Surrogate-model predictions

* monoclinic HfO₂ (space group P2₁/c), complex of hafnium-site carbon and interstitial nickel: surrogate HSE (remark: shallow levels aren't counted) (2-/4-) charge transition level below the CBM 0.86 eV
* ordered Hf₀.₅Zr₀.₅O₂ (space group Pc), complex of hafnium-site calcium and interstitial oxygen, long-range-ordered alloy: ML-HSE (remark: shallow levels aren't counted) (2+/0) charge transition level above the VBM 0.87 eV
* 4H-SiC (space group P63mc), Sb on Si's site next to Ta on Si's site: ML-predicted HSE complex binding energy (EF = Ev + Eg/2, isolated defects minus complex) -0.42 eV
* diamond-cubic Ge (space group Fd-3m), complex of substitutional silicon and substitutional zinc: ML-estimated HSE complex binding energy (p-type limit, EF = Ev, isolated defects minus complex) -0.05 eV
* bcc Mo (space group Im-3m), oxygen–vacancy pair moving on the molybdenum sublattice: ML-estimated r²SCAN migration barrier 1.3 eV
* rock-salt ZrN (space group Fm-3m), vanadium–vacancy pair moving on the nitrogen sublattice: estimated r²SCAN migration barrier 3.7 eV
* diamond cubic Si (space group Fd-3m), Ag on Si's site next to interstitial Co: estimated HSE (remark: shallow levels aren't counted) (+/0) charge transition level above the VBM 0.39 eV
* wurtzite ZnO (space group P6₃mc), complex of oxygen-site fluorine and zinc-site niobium: ML-HSE (remark: shallow levels aren't counted) (3+/2+) charge transition level above the VBM 1.51 eV
* Ga2O3 (space group C2/m), Re migration by the interstitial mechanism, β-phase, charge +1: ML-predicted r²SCAN migration barrier 1.19 eV
* wurtzite AlN (space group P6₃mc), selenium–vacancy pair moving on the nitrogen sublattice, doubly positive: surrogate r²SCAN migration barrier 4.79 eV
* bixbyite Y₂O₃ (space group Ia-3), phosphorus–vacancy pair moving on the oxygen sublattice, singly positive: ML-predicted r²SCAN migration barrier 2.06 eV
* zinc-blende Si₀.₅Ge₀.₅, complex of germanium-site boron and silicon-site phosphorus, long-range-ordered alloy: estimated HSE complex binding energy (neutral defects, isolated defects minus complex) 1.33 eV
* alpha-quartz SiO₂ (space group P3₂21), complex of silicon-site sodium and oxygen-site sulfur: ML-predicted HSE (remark: shallow levels aren't counted) (-/3-) charge transition level above the VBM 5.16 eV
* zinc-blende CdTe (space group F-43m), complex of cadmium-site beryllium and cadmium-site calcium: ML-estimated HSE complex binding energy (n-type limit, EF = Ec, isolated defects minus complex) 0.14 eV
* bixbyite In₂O₃ (space group Ia-3), complex of indium-site antimony and a vacancy on the oxygen sublattice: surrogate HSE complex binding energy ((Sb_In–V_O)⁴⁺ formed from Sb_In²⁺ + V_O²⁺, isolated defects minus complex) -1.56 eV
* rhombohedral LaAlO₃ (space group R-3c), complex of aluminum-site calcium and aluminum-site zirconium: ML-estimated HSE complex binding energy ((Ca_Al–Zr_Al)²⁺ formed from Ca_Al⁺ + Zr_Al⁺, isolated defects minus complex) 0.02 eV
* alpha-Al₂O₃ (space group R-3c), complex of aluminum-site silicon and interstitial copper: ML-HSE (remark: shallow levels aren't counted) (4+/3+) charge transition level above the VBM 0.43 eV
* ZnTe (space group F-43m), Nb on Zn's site next to interstitial F: ML-predicted HSE (remark: shallow levels aren't counted) (-/2-) charge transition level above the VBM 2.19 eV
* monoclinic ZrO₂, complex of zirconium-site magnesium and zirconium-site tungsten: ML-HSE complex binding energy (neutral defects, isolated defects minus complex) 4.79 eV
* diamond-cubic C (space group Fd-3m), interstitial lanthanum diffusion, singly positive: estimated r²SCAN migration barrier 3.24 eV
* anatase TiO₂, complex of oxygen-site carbon and titanium-site magnesium: ML-HSE (remark: shallow levels aren't counted) (-/4-) charge transition level below the CBM 0.03 eV
* MgO (space group Fm-3m), complex of magnesium-site titanium and interstitial chromium: estimated HSE complex binding energy ((Ti_Mg–Crᵢ)³⁺ formed from Ti_Mg⁺ + Crᵢ²⁺, isolated defects minus complex) -0.61 eV
* rutile SnO₂, complex of oxygen-site carbon and tin-site tantalum: ML-predicted HSE complex binding energy (neutral defects, isolated defects minus complex) 1.17 eV
* 2H-MoS2 (space group P63/mmc), Mg on Mo's site next to Y on Mo's site: ML-estimated HSE complex binding energy ((Mg_Mo–Y_Mo)³⁻ formed from Mg_Mo²⁻ + Y_Mo⁻, isolated defects minus complex) -0.27 eV